## V2SiMoS4O4 (space group Pbcn, No. 60)
ML-r2SCAN+U results
hydrostatic bulk modulus: 59 GPa

## LiNb3AuSe2S3 (space group C2/m)
ML-r2SCAN meta-GGA results
transverse acoustic velocity: 2.44 km/s